At the ML-r²SCAN level, In solute in Au at 700 K shows a Gibbs free energy of grain boundary segregation of -0.24 eV.
At the ML-r²SCAN level, K solute in Ta at 700 K shows a Gibbs free energy of grain boundary segregation of -1.74 eV.
According to ML-r²SCAN, F solute in Cu at 850 K has a Gibbs free energy of grain boundary segregation of -0.90 eV.
At the ML-r²SCAN level, Zr in Al at 400 K shows a Gibbs free energy of grain boundary segregation of -0.47 eV.
According to ML-r²SCAN, Te in Co at 650 K has a Gibbs free energy of grain boundary segregation of -0.85 eV.
According to ML-r²SCAN, Rh in Al at 750 K has a Gibbs free energy of grain boundary segregation of -0.51 eV.
According to ML-r²SCAN, Li solute in W at 600 K has a Gibbs free energy of grain boundary segregation of -0.83 eV.
At the ML-r²SCAN level, Sc solute in Au at 450 K shows a Gibbs free energy of grain boundary segregation of -0.18 eV.
At the ML-r²SCAN level, Y solute in Ru at 550 K shows a Gibbs free energy of grain boundary segregation of -1.13 eV.
At the ML-r²SCAN level, As solute in Pt at 600 K shows a Gibbs free energy of grain boundary segregation of -0.71 eV.
At the ML-r²SCAN level, Sc in Co at 650 K shows a Gibbs free energy of grain boundary segregation of -0.79 eV.
According to ML-r²SCAN, Au solute in Al at 400 K has a Gibbs free energy of grain boundary segregation of -0.47 eV.
According to ML-r²SCAN, Sr solute in Co at 600 K has a Gibbs free energy of grain boundary segregation of -2.00 eV.
According to ML-r²SCAN, Mg solute in Ta at 400 K has a Gibbs free energy of grain boundary segregation of -0.64 eV.
According to ML-r²SCAN, Cl solute in Al at 500 K has a Gibbs free energy of grain boundary segregation of -1.42 eV.
At the ML-r²SCAN level, Tc solute in W at 800 K shows a Gibbs free energy of grain boundary segregation of -0.59 eV.
At the ML-r²SCAN level, Ti in Mo at 650 K shows a Gibbs free energy of grain boundary segregation of -0.10 eV.
At the ML-r²SCAN level, Ta solute in Al at 550 K shows a Gibbs free energy of grain boundary segregation of -0.32 eV.
At the ML-r²SCAN level, La solute in Rh at 550 K shows a Gibbs free energy of grain boundary segregation of -1.81 eV.
According to ML-r²SCAN, N solute in Mo at 750 K has a Gibbs free energy of grain boundary segregation of -2.11 eV.
According to ML-r²SCAN, Ge in Ni at 550 K has a Gibbs free energy of grain boundary segregation of -0.38 eV.
At the ML-r²SCAN level, Mg-doped hcp-Co at 600 K shows a Gibbs free energy of grain boundary segregation of -0.46 eV.
According to ML-r²SCAN, Bi solute in Ru at 600 K has a Gibbs free energy of grain boundary segregation of -1.05 eV.
At the ML-r²SCAN level, As solute in Au at 900 K shows a Gibbs free energy of grain boundary segregation of -0.37 eV.